- AlLaTeP2O10: ML-estimated volume per atom ~ 13.7 Å³ per atom